# Predictions of a model fitted to DFT for real and hypothetical materials (not first-principles results)

Calculations on Al4As9In8P3 [#122] with ML-DFT (r2SCAN) yield a polaron effective mass m_p* (holes) of 0.49 m_0. Calculations on P4Sn3 [#215] with ML-DFT (r2SCAN) yield a polaron effective mass m_p* (holes) of 0.56 m_0. Calculations on LiGaSeS [Cc] with ML-DFT (r2SCAN) yield a polaron effective mass m_p* (holes) of 0.81 m_0. Calculations on CoCuGeS4 [#74] with ML-DFT (r2SCAN) yield a polaron effective mass m_p* (holes) of 0.97 m_0. Calculations on gallium(II) oxide (GaO) [#139] with ML-DFT (r2SCAN) yield a polaron effective mass m_p* (holes) of 0.88 m_0. With ML-r2SCAN+rVV10 and r2SCAN, we obtain for BeLi2S4Si [#82] a polaron effective mass m_p* (holes) of 1.26 m_0. With ML-r2SCAN+rVV10 and r2SCAN, we obtain for magnesium gallium sulfide (MgGa2S4) [#82] a polaron effective mass m_p* (holes) of 2.16 m_0. Calculations on Cd2Hf6Mg3O21Sn2 [#99] with ML-DFT (r2SCAN) yield a polaron effective mass m_p* (holes) of 5.7 m_0. With ML-r2SCAN+rVV10 and r2SCAN, we obtain for AsBO3 [#14] a polaron effective mass m_p* (holes) of 7.0 m_0. With ML-DFT (r2SCAN), we obtain for HfO16Sr2V5 [#31] a polaron effective mass m_p* (holes) of 14.1 m_0. With ML-DFT (r2SCAN), we obtain for AlCa2NbO6 [#14] a polaron effective mass m_p* (holes) of 7.1 m_0. Calculations on Ba4NiO5 [#87] with ML-DFT (r2SCAN) yield a polaron effective mass m_p* (holes) of 8.5 m_0. Calculations on AlCa4La2O10Sc [#143] with ML-r2SCAN+rVV10 and r2SCAN yield a polaron effective mass m_p* (holes) of 6.3 m_0. With ML-DFT (r2SCAN), we obtain for ZnGa2GeN4 [I-42m] a polaron effective mass m_p* (holes) of 1.08 m_0. With ML-DFT (r2SCAN), we obtain for cobaltic fluoride (CoF3) [#227] a polaron effective mass m_p* (holes) of 12.7 m_0. Calculations on GaLaO6Te [#1] with ML-r2SCAN+rVV10 and r2SCAN yield a polaron effective mass m_p* (holes) of 13.9 m_0. Calculations on Mg2P2Sr [#164] with ML-r2SCAN+rVV10 and r2SCAN yield a polaron effective mass m_p* (holes) of 0.76 m_0. With ML-r2SCAN+rVV10 and r2SCAN, we obtain for Br9Cl3Rh4 [#33] a polaron effective mass m_p* (holes) of 3.7 m_0. With ML-r2SCAN+rVV10 and r2SCAN, we obtain for AgRaS3Y [#11] a polaron effective mass m_p* (holes) of 1.78 m_0. With ML-r2SCAN+rVV10 and r2SCAN, we obtain for VO(PO4) [P4/n] a polaron effective mass m_p* (holes) of 4.9 m_0. Calculations on silver(I) metaphosphate (AgPO3) [#12] with ML-DFT (r2SCAN) yield a polaron effective mass m_p* (holes) of 10.2 m_0. Calculations on Ba3C8Mn9Ni2O20 [#10] with ML-DFT (r2SCAN) yield a polaron effective mass m_p* (holes) of 4.9 m_0. Calculations on Sr6TiO8 [Fm-3m] with ML-DFT (r2SCAN) yield a polaron effective mass m_p* (holes) of 6.7 m_0. Calculations on AcO3Y [#74] with ML-DFT (r2SCAN) yield a polaron effective mass m_p* (holes) of 4.0 m_0. Calculations on KPSn [#2] with ML-r2SCAN+rVV10 and r2SCAN yield a polaron effective mass m_p* (holes) of 0.94 m_0. With ML-DFT (r2SCAN), we obtain for Al2As5NSi6 [#1] a polaron effective mass m_p* (holes) of 0.44 m_0. Calculations on AtK2O6Rb3 [#31] with ML-DFT (r2SCAN) yield a polaron effective mass m_p* (holes) of 18.0 m_0. With ML-r2SCAN+rVV10 and r2SCAN, we obtain for Ag2Ga2OSe3 [#20] a polaron effective mass m_p* (holes) of 0.81 m_0. Calculations on AgLa3S7Sn [#173] with ML-r2SCAN+rVV10 and r2SCAN yield a polaron effective mass m_p* (holes) of 1.61 m_0. With ML-DFT (r2SCAN), we obtain for Al5In3O12 [#230] a polaron effective mass m_p* (holes) of 15.7 m_0. With ML-DFT (r2SCAN), we obtain for GeP2Sr5 [#15] a polaron effective mass m_p* (holes) of 1.16 m_0. Calculations on Ca6TeS5 [C2/m] with ML-r2SCAN+rVV10 and r2SCAN yield a polaron effective mass m_p* (holes) of 0.95 m_0.